C18H38N4O8 (P-1) / ML-r²SCAN+rVV10 / hole mass 13.1 m_e
Cs4SrCdTe4 (I222) / ML-r²SCAN+rVV10 / hole mass 2.69 m_e
NaMg(BaO4)F·2H2O (P21/m) / ML-r2SCAN meta-GGA / hole mass 6.3 m_e
Cs2Pb2ICl5 (Amm2) / ML-r²SCAN+rVV10 / hole mass 0.274 m_e
KSrYBr6 (P-31c) / ML-r²SCAN+rVV10 / hole mass 4.9 m_e
Sr2HfSe4 (Pbca) / ML-r²SCAN+rVV10 / hole mass 1.02 m_e
AuAlWO6 (P1) / ML-r2SCAN meta-GGA / hole mass 2.68 m_e
Ca2Si2As3P (C2) / ML-r2SCAN meta-GGA / hole mass 0.42 m_e
LiAuGa2O4 (P-3m1) / ML-r2SCAN meta-GGA / hole mass 0.95 m_e
YFeSc2O6 (Pc) / ML-r²SCAN+U / hole mass 7.0 m_e
MnIn2WO8 (Cmmm) / ML-r²SCAN+U / hole mass 1.98 m_e
PbMg15Nb32O96 (C2) / ML-r2SCAN meta-GGA / hole mass 9.8 m_e
VSi2N4 (Cm) / ML-HSE06 with spin-orbit coupling where it matters, averaged at 300 K, over all directions / mean hole mass in HSE06 2.21 mₑ
K2LaAcSe4 (P2/m) / ML-r²SCAN+rVV10 / hole mass 1.31 m_e
Hg2NpO4 (P-1) / ML-HSE06 with spin-orbit coupling where it matters, averaged at 300 K, over all directions / mean hole mass in HSE06 1.42 mₑ
BaRaTi2Te2S6O6 (C2/m) / ML-r2SCAN meta-GGA / hole mass 1.36 m_e